# Learned estimates of DFT results for real and hypothetical materials (not simulated directly)

When Y6SrSi3B6O24F2 (No. 156) is calculated with ML-r2SCAN + spin-orbit coupling, the valence spin splitting is 0.04 meV. When ArLi2B2Se6 (No. 146) (300 K) is calculated with ML-r2SCAN+rVV10, the frequency below which heat is carried (50%) is 28.1 cm-1. We ran ML-r2SCAN on Ru4AlBa10O20 (No. 87) and found that its spin polarisation at Fermi level is -98 %. When MoZn3O6 (No. 3) is calculated with ML-r2SCAN shifted to the HSE06 gap, the efficiency of an ideal solar cell 0.5 μm thick by direct absorption is 1.5 %.